Estimates only: a machine-learned model predicted what each named method would give, and no value below is a calculation or measurement. Some random noise has been added.

What does ML-estimated r2SCAN give for the best-site segregation energy (interface minus semiconductor interior) of the Sn-on-Si substitution at the interface that Si(110) forms with TiIr (remark: an idealized interface)? -0.42 eV.
For reference, the ML-estimated HSE06 neutral complex binding energy for the 1NN complex of an interstitial Fe atom with the Cl-on-O substitution in hexagonal La2O3 is -0.32 eV.
The table lists the ML-estimated r2SCAN interface segregation energy for ScGa on SiGe(001) with C substituting for Si at the interface (remark: an idealized interface) as 0.1 eV.
Entry for the C interstitial and F on the O sublattice on neighbouring sites in HfSiO4: ML-estimated HSE06 binding energy (cost of moving the two defects far apart, all species neutral) = 3.2 eV.
Method: ML-estimated HSE06; property: neutral binding energy (referenced to the two isolated neutral defects, positive if pairing is favoured); structure: an extra Zr atom between lattice sites with the Sr-on-Si substitution as its nearest neighbour in SiGe, ordered as zinc blende (the real alloy is random); value: about 2.9 eV.
Property: interfacial dopant segregation energy; system: the Co_i defect at the buried interface of amorphous Tm0.7Al0.3O0.91N0.39-covered SiGe3(001) (remark: an idealized interface; a learned potential made the glass); ML-estimated r2SCAN value: -1.42 eV.
For a single Sc interstitial at the interface between Ir2Si and Si(110) (remark: an idealized interface), the dopant segregation energy expected from ML-estimated r2SCAN is -2.6 eV.
If you need the binding energy (drop in energy from two distant neutral defects to one neutral pair) for the C_Ge substitutional defect and the Se-on-Ge substitution in adjacent positions in the SiGe lattice, ML-estimated HSE06 gives 0.4 eV.
For Ti-ended 211 MAX-type Ti2SC(0001) coated with Au(111), with 6.5e14 F atoms per square centimetre at the boundary (remark: this method has passed no lab check, and failed one on pairs that react), the ML-estimated r2SCAN+rVV10 work of separation (relaxed separated slabs minus the joined interface, per unit area, with the impurity on its preferred side) is 1.49 J/m2.
Result for P substituting for As and Sc at a site normally held by Ga side by side in In0.5Ga0.5As, with In and Ga in alternate (001) planes (the real alloy is mostly random), ML-estimated HSE06 level, complex binding energy (sum of the two neutral formation energies minus that of the neutral pair): about 0.50 eV.
The entry for the LaZn/Si(001) interface with an extra Al atom between lattice sites (remark: an idealized interface) records the ML-estimated r2SCAN energy of segregation (dopant at the optimal interface site minus dopant in the semiconductor) as -3.5 eV.
